Estimated by a model fitted to DFT

Within surrogate r²SCAN, interstitial gallium (Ga_i) diffusion in α-quartz SiO2 (charge state +1) is found to have a migration barrier of 0.29 eV.
Diffusion of nitrogen-site calcium via nitrogen vacancies in rock-salt ZrN was studied in ML-predicted r²SCAN, where its migration barrier equals 3.55 eV.
Interstitial germanium (Ge_i) diffusion in zinc-blende BN (charge state 0) was studied in ML-predicted HSE06, where its migration barrier equals 1.54 eV.
Within estimated HSE06, diffusion of germanium-site oxygen via germanium vacancies in diamond-cubic Ge (charge state -1) is found to have a migration barrier of 1.32 eV.
Interstitial iron (Fe_i) diffusion in monoclinic HfO2 (charge state +2) was studied in estimated HSE06, where its migration barrier equals 3.38 eV.
Interstitial tin (Sn_i) diffusion in rhombohedral TaLiO3 (charge state +4) was studied in ML-predicted HSE06, where its migration barrier equals 3.04 eV.
As migration by the interstitial mechanism in ZnSe in F-43m (zinc-blende, charge +3) was studied in ML-predicted r²SCAN, where its migration barrier equals 1.07 eV.
Within ML-r²SCAN, interstitial lutetium (Lu_i) diffusion in orthorhombic YF3 (charge state +3) is found to have a migration barrier of 2.1 eV.
Within ML-predicted r²SCAN, diffusion of ruthenium-site hafnium via ruthenium vacancies in hcp Ru is found to have a migration barrier of 2.53 eV.
Within ML-predicted r²SCAN, Fe migration by the vacancy mechanism in BeO in P63mc (wurtzite, on Be's site, paired with a vacancy of Be, charge 0) is found to have a migration barrier of 2.37 eV.
Within ML-HSE06, interstitial aluminum (Al_i) diffusion in bixbyite In2O3 (charge state +1) is found to have a migration barrier of 1.27 eV.
Vanadium migration by the interstitial mechanism in SiGe in F-43m (ordered zinc-blende, charge +1) was studied in ML-estimated r²SCAN, where its migration barrier equals 1.08 eV.
Within ML-estimated r²SCAN, interstitial carbon (C_i) diffusion in zinc-blende ZnTe (charge state 0) is found to have a migration barrier of 0.59 eV.
Interstitial fluorine (F_i) diffusion in bulk 2H-WS2 (charge state +1) was studied in surrogate HSE06, where its migration barrier equals 1.65 eV.
Within ML-estimated r²SCAN, I migration by the vacancy mechanism in SiC in F-43m (3C, on Si's site, paired with a vacancy of Si, charge -1) is found to have a migration barrier of 4.47 eV.
Interstitial ruthenium (Ru_i) diffusion in zinc-blende ZnS (charge state 0) was studied in surrogate r²SCAN, where its migration barrier equals 0.97 eV.